1. Zr$_{2}$Pt$_{2}$Al [Cmmm]: ML-r2SCAN meta-GGA ρ$_{0}$ × λ 13.8 ×10⁻¹⁶ Ω m²
2. Ta$_{4}$C$_{2}$NiP [P$\bar{3}$1m]: ML-r2SCAN meta-GGA ε$_{2}$^inter(1.25 eV) 36.0
3. Cs$_{2}$TlNbO$_{4}$ [Imm2]: ML-r2SCAN+rVV10 shifted to the HSE06 gap maximum theoretical PV efficiency for a 0.5-micrometer-thick absorber (direct absorption only) 0.0 %
4. Sc$_{3}$GeN$_{2}$ [P6$_{3}$/mmc]: ML-r2SCAN meta-GGA ε$_{2}$^inter(2 eV) 12.4
5. Sr$_{2}$In$_{2}$O$_{5}$(100) (Ima2) with a KBiS$_{2}$(10$\bar{1}$1) (R$\bar{3}$m) overlayer: ML-r2SCAN+rVV10 with HSE06 band edges conduction band discontinuity ΔE$_{c}$ (positive if higher in the film) -0.74 eV
6. Mn4TlMo4F24 [P-31c]: ML-r2SCAN+U longitudinal sound velocity 3.81 km s⁻¹
7. AgCrSnS4 [I212121], at 300 K: ML-r2SCAN meta-GGA phonon thermal diffusivity D$_{ph}$ 1.80 mm²/s
8. Mn3Cr2Cu25Pd10 [P-43m]: ML-r2SCAN meta-GGA solar absorptance at zero transmittance 33.7 %
9. YRh4ZnAl2 [R-3m]: ML-r2SCAN meta-GGA reflectance at a wavelength of 650 nm 54.0 %
10. BaAgAuCdS$_{4}$ [C2]: ML-r2SCAN+rVV10 predicted volume deformation potential of the minimum direct band gap 2.75 eV
11. Hf$_{3}$Pd$_{6}$As$_{4}$P$_{2}$ [Immm]: ML-r2SCAN meta-GGA min. plasma freq. 2.19 eV
12. V$_{3}$Pt contact on GaAs(110): ML-r2SCAN with HSE06 band edges (remark: this method failed a lab check) Schottky barrier height for holes 0.68 eV
13. SrHf$_{5}$N$_{6}$ [C2/m]: ML-r2SCAN meta-GGA tensile modulus 393 GPa
14. Rb$_{2}$AgNbTe$_{4}$ [Fddd], temperature: 300 K: ML-r2SCAN+rVV10 median heat-carrier speed 1.161 km s⁻¹
15. NiAl(110) on TiAl-ended Ti3AlN(001) (antiperovskite structure): ML-r2SCAN+rVV10 (remark: this method failed a lab check) contact angle 58 degrees
16. copper(II) niobate [C2/c], temperature: 300 K: ML-r2SCAN meta-GGA phonon frequency below which 50% of the heat is carried 67.5 1/cm